Estimated by a model fitted to DFT

surrogate r2SCAN+rVV10 predicts that the fcc Ni(111)/orthorhombic YSi(001) interface has an interfacial work of separation of 3.12 J m-2.
surrogate r2SCAN+rVV10 gives the half-Heusler VFeSb(110)/TiO2(110) (P4_2/mnm) interface an interfacial work of separation of 1.11 J m-2.
surrogate r2SCAN+rVV10 predicts that the orthorhombic YCuS2(100)/cubic C(111) interface has an interfacial work of separation of 1.99 J m-2.
surrogate r2SCAN+rVV10 predicts that I4/mmm Ca4Sb2O(001) on I4/mmm Ba4As2O(001) has an interfacial work of separation of 0.57 J m-2.
surrogate r2SCAN+rVV10 predicts that the rhombohedral RbLaSe2(0001)/monoclinic In6S7(001) interface has an interfacial work of separation of 0.24 J m-2.
surrogate r2SCAN+rVV10 predicts that the L12 ScRh3(110)/orthorhombic BaTiO3(100) interface (remark: this method failed a lab check: work of separation) has an interfacial work of separation of 2.26 J m-2.
surrogate r2SCAN+rVV10 gives the orthorhombic Ca2Si(011)/tetragonal Ba3SiO5(112) interface an interfacial work of separation of 1.58 J m-2.
surrogate r2SCAN+rVV10 gives the hexagonal NaO(0001)/hexagonal WS2(0001) interface an interfacial work of separation of 0.37 J m-2.